Estimated by a model fitted to DFT

{"compound": "Pm-3n Nb3Au(100)/P63/mmc PdTe(0001) stack", "method": "ML-predicted r²SCAN+rVV10", "W_sep [J/m^2]": 3.5}